{"compound": "K(110) on top of MgF2(101)", "method": "ML-r2SCAN+rVV10 with HSE06 band edges", "n-type Schottky barrier height [eV]": 1.30}
{"compound": "interface of InAlAs (In fraction 0.125) with GaAsP (P fraction 0.4375), coherently strained to (001)-oriented AlSb", "method": "ML-HSE06 + spin-orbit coupling", "remark": "this method failed a lab check", "CBO (second layer − the first layer) [eV]": -0.45}